{"formula": "GaIn₃P₄", "sg": "P-43m", "xc": "ML-HSE06 hybrid DFT", "electronic zero-frequency reflectivity R(0)": 0.25}
{"formula": "Cs₂TlBr₃", "sg": "C2/m", "xc": "ML-r2SCAN and r2SCAN+rVV10", "electronic zero-frequency reflectivity R(0)": 0.07}